ML-r2SCAN and HSE06 predicts that Ca4GeN4 (P-1) has a clamped-ion dielectric permittivity ε(∞) of 5.0.

ML-r2SCAN gives BaAgB3O6 (C2221) an ion-clamped dielectric constant (r²SCAN) of 2.9.

ML-r2SCAN and r2SCAN+rVV10 gives Cd2HgTe3 (Cc) a clamped-ion dielectric permittivity ε(∞) of 9.

ML-r2SCAN+U and HSE06 predicts that LiZnFeF6 (P-31c) has a clamped-ion dielectric permittivity ε(∞) of 2.4.

ML-r2SCAN predicts that LaTaO4 (Cmc21) has an ion-clamped dielectric constant (r²SCAN) of 4.7.

ML-HSE06, on the structure from r2SCAN+rVV10 predicts that PbZrS3 (C2/m) has a HSE06 electronic dielectric constant of 8.

ML-HSE06 predicts that Sr4MnSi2N6 (Fddd) has a clamped-ion dielectric permittivity ε(∞) of 4.8.

ML-r2SCANh predicts that Zr15TaO32 (I222) has a clamped-ion dielectric permittivity ε(∞) of 4.9.

ML-HSE06 predicts that Li3FeO3 (P42/mnm) has a clamped-ion dielectric permittivity ε(∞) of 3.3.

ML-r2SCAN gives CaGeSO6 (P1) an ion-clamped dielectric constant (r²SCAN) of 2.9.

ML-r2SCAN predicts that Li2CeP2 (P-3m1) has a clamped-ion dielectric permittivity ε(∞) of 11.

ML-HSE06 gives Sr4N2O (I4/mmm) a clamped-ion dielectric permittivity ε(∞) of 5.1.

ML-HSE06 predicts that Y4N2O3 (Pnma) has a clamped-ion dielectric permittivity ε(∞) of 4.8.

ML-HSE06 predicts that CaCo(SO4)2 (C2/m) has a clamped-ion dielectric permittivity ε(∞) of 2.6.

ML-r2SCAN gives Ba3MgO4 (Pmmm) an ion-clamped dielectric constant (r²SCAN) of 4.0.

ML-HSE06 gives MnFe2TiO6 (R-3) a clamped-ion dielectric permittivity ε(∞) of 5.7.

ML-r2SCAN gives SrIn2ZrO6 (R3) a clamped-ion dielectric permittivity ε(∞) of 4.1.

ML-r2SCAN predicts that Ga6Bi4Te10Se (P4mm) has an ion-clamped dielectric constant (r²SCAN) of 13.

ML-r2SCAN predicts that Cs7KU4Ge4Se3O21 (P42/m) has a clamped-ion dielectric permittivity ε(∞) of 3.4.

ML-HSE06 gives Lu2N2Te (C2/c) a clamped-ion dielectric permittivity ε(∞) of 9.

ML-HSE06 gives Rb2BrCl (R-3m) a clamped-ion dielectric permittivity ε(∞) of 2.3.

ML-HSE06 predicts that Be4Zn4Cd7HgSe16 (P-1) has a clamped-ion dielectric permittivity ε(∞) of 6.2.

ML-HSE06, on the structure from r2SCAN gives Zn2TaScN4 (Pc) a HSE06 electronic dielectric constant of 5.9.

ML-r2SCAN gives CuHgInTe3 (C2221) an ion-clamped dielectric constant (r²SCAN) of 14.